Surrogate-model predictions

At the ML-predicted r2SCAN+rVV10 level, Be(0001) on Mo₃B₂(100) shows a work of separation W_sep of 4.04 J/m².

At the ML-predicted r2SCAN+rVV10 level, Sr₄P₂O(101) on CaZn₂As₂(0001) shows a work of separation W_sep of 1.09 J/m².

According to ML-predicted r2SCAN+rVV10, P63/mmc K3Sb(10-10) on Fm-3m PbSe(110) has a work of separation W_sep of 0.57 J/m².

According to ML-predicted r2SCAN+rVV10, Ta₂Se(001) on ZrW₂(100) has a work of separation W_sep of 1.9 J/m².

According to ML-predicted r2SCAN+rVV10, Zr₅Si₃(0001) on NbSi₂(0001) has a work of separation W_sep of 4.03 J/m².

According to ML-predicted r2SCAN+rVV10, HgPo(100) on NiAl(110) has a work of separation W_sep of 1.47 J/m².

According to ML-predicted r2SCAN+rVV10, KBr(100) on BaS₃(001) has a work of separation W_sep of 0.21 J/m².

According to ML-predicted r2SCAN+rVV10, ScNi₂(111) on Ba₂Nb₅O₉(001) has a work of separation W_sep of 2.85 J/m².

At the ML-predicted r2SCAN+rVV10 level, the Nb₂O₅(111)–CuZn(110) interface (remark: this method failed a lab check: a work of adhesion's change between two substrates) shows a work of separation W_sep of 0.69 J/m².

According to ML-predicted r2SCAN+rVV10, V₂C(010) on SrSn(010) has a work of separation W_sep of 2 J/m².

At the ML-predicted r2SCAN+rVV10 level, Pm-3m YbIn(100) on P-4m2 Ga2AsP(100) [zincblende (110)] (remark: this method failed a lab check: work of separation) shows a work of separation W_sep of 1.79 J/m².

At the ML-predicted r2SCAN+rVV10 level, I4/m Hf5Te4(100) on Pm-3n Nb3Ge(100) shows a work of separation W_sep of 2.58 J/m².

At the ML-predicted r2SCAN+rVV10 level, NbPd₃(001) on ZnSnP₂(110) (remark: this method failed a lab check: work of separation) shows a work of separation W_sep of 2.78 J/m².

At the ML-predicted r2SCAN+rVV10 level, Ti₃AlN(110) on TlInTe₂(110) (remark: this method failed a lab check: work of separation) shows a work of separation W_sep of 2.7 J/m².

According to ML-predicted r2SCAN+rVV10, I4/mcm Ta2B(211) on Pm-3m TiRu(111) has a work of separation W_sep of 4.81 J/m².

According to ML-predicted r2SCAN+rVV10, NiB(111) on PaAs(100) has a work of separation W_sep of 2.25 J/m².